Surrogate-model predictions for real and hypothetical materials (not first-principles results).

## HfO2 covered by Ta3Lu, interfacial oxygen 4.5 nm⁻²
ML-DFT (r2SCAN) results
remark: a learned potential made the glass
unrelaxed work of separation: 3.7 J/m²

## SiO2 covered by AlTl
ML-DFT (r2SCAN) results
remark: a learned potential made the glass
unrelaxed work of separation: 0.2 J/m²

## SiO2 covered by Ta3Tl
ML-DFT (r2SCAN) results
remark: a learned potential made the glass
unrelaxed work of separation: 0.7 J/m²

## HfO2 covered by AlTa
ML-DFT (r2SCAN) results
remark: a learned potential made the glass
unrelaxed work of separation: 2.2 J/m²

## crystalline Ti3Al on amorphous HfO2 with 4.5 O/nm² between them
ML-DFT (r2SCAN) results
remark: a learned potential made the glass
unrelaxed work of separation: 3.8 J/m²

## Al2O3 covered by Zr3Tl, interfacial oxygen 7 nm⁻²
ML-DFT (r2SCAN) results
remark: a learned potential made the glass
unrelaxed work of separation: 2.5 J/m²

## crystalline Zr3AlC4 on amorphous HfO2
ML-DFT (r2SCAN) results
remark: a learned potential made the glass
unrelaxed work of separation: 3.1 J/m²

## HfO2 covered by crystalline Ru3Sr
ML-DFT (r2SCAN) results
remark: a learned potential made the glass
unrelaxed work of separation: 2.9 J/m²

## Sb3Ta on amorphous ZrO2 with 2 O/nm² between them
ML-DFT (r2SCAN) results
remark: a learned potential made the glass
unrelaxed work of separation: 1.4 J/m²

## Al2O3 covered by TiRh
ML-DFT (r2SCAN) results
remark: a learned potential made the glass
unrelaxed work of separation: 2.6 J/m²

## HfSiO4 covered by Ru3Re
ML-DFT (r2SCAN) results
remark: a learned potential made the glass
unrelaxed work of separation: 1.1 J/m²

## Al2O3 covered by largely disordered Ta3Ba, interfacial oxygen 4.5 nm⁻²
ML-DFT (r2SCAN) results
remark: a learned potential made the glass
unrelaxed work of separation: 2.4 J/m²

## HfO2 covered by crystalline W3AlC4
ML-DFT (r2SCAN) results
remark: a learned potential made the glass
unrelaxed work of separation: 1.9 J/m²

## HfSiO4 covered by Fe3Mg, interfacial oxygen 4.5 nm⁻²
ML-DFT (r2SCAN) results
remark: a learned potential made the glass
unrelaxed work of separation: 2.0 J/m²

## Al2O3 covered by crystalline Zr3WN4
ML-DFT (r2SCAN) results
remark: a learned potential made the glass
unrelaxed work of separation: 1.2 J/m²

## HfO2 covered by Mn3Co
ML-DFT (r2SCAN) results
remark: a learned potential made the glass
unrelaxed work of separation: 2.7 J/m²

## Al2O3 covered by BiRu
ML-DFT (r2SCAN) results
remark: a learned potential made the glass
unrelaxed work of separation: 0.1 J/m²

## HfO2 covered by largely disordered BePt, interfacial oxygen 7 nm⁻²
ML-DFT (r2SCAN) results
remark: a learned potential made the glass
unrelaxed work of separation: 4.2 J/m²

## Ru3Al on amorphous Al2O3 with 4.5 O/nm² between them
ML-DFT (r2SCAN) results
remark: a learned potential made the glass
unrelaxed work of separation: 2.2 J/m²

## HfO2 covered by crystalline IrNi, interfacial oxygen 4.5 nm⁻²
ML-DFT (r2SCAN) results
remark: a learned potential made the glass
unrelaxed work of separation: 1.9 J/m²

## crystalline NbTaN2 on amorphous SiO2
ML-DFT (r2SCAN) results
remark: a learned potential made the glass
unrelaxed work of separation: 0.5 J/m²

## ZrO2 covered by BeLu
ML-DFT (r2SCAN) results
remark: a learned potential made the glass
unrelaxed work of separation: 4.4 J/m²

## HfO2 covered by crystalline MoBeN2
ML-DFT (r2SCAN) results
remark: a learned potential made the glass
unrelaxed work of separation: 2.6 J/m²

## HfSiO4 covered by Ba3Hf
ML-DFT (r2SCAN) results
remark: a learned potential made the glass
unrelaxed work of separation: 2.6 J/m²

## SiO2 covered by MnZr
ML-DFT (r2SCAN) results
remark: a learned potential made the glass
unrelaxed work of separation: 2.4 J/m²

## Zn3W on amorphous HfO2
ML-DFT (r2SCAN) results
remark: a learned potential made the glass
unrelaxed work of separation: 1.1 J/m²

## ZrO2 covered by largely disordered Zr3Cr
ML-DFT (r2SCAN) results
remark: a learned potential made the glass
unrelaxed work of separation: 4.4 J/m²

## Al2O3 covered by largely disordered AuPd, interfacial oxygen 7 nm⁻²
ML-DFT (r2SCAN) results
remark: a learned potential made the glass
unrelaxed work of separation: 1.9 J/m²

## HfO2 covered by Fe3W
ML-DFT (r2SCAN) results
remark: a learned potential made the glass
unrelaxed work of separation: 2.5 J/m²

## crystalline Ru3Pt on amorphous Al2O3
ML-DFT (r2SCAN) results
remark: a learned potential made the glass
unrelaxed work of separation: 1.3 J/m²

## HfO2 covered by crystalline MoNbC2, interfacial oxygen 2 nm⁻²
ML-DFT (r2SCAN) results
remark: a learned potential made the glass
unrelaxed work of separation: 2.8 J/m²

## Al2O3 covered by Ag3Ir
ML-DFT (r2SCAN) results
remark: a learned potential made the glass
unrelaxed work of separation: 0.6 J/m²